crystal  symmetry  method  result
Rb4GeS4  P4_2/nmc  ML-r2SCAN+rVV10  electron effective mass 0.52 m_e
antimonene monolayer supported on Ga(010)  -  ML-r2SCAN+rVV10  unrelaxed work of separation 0.97 J/m²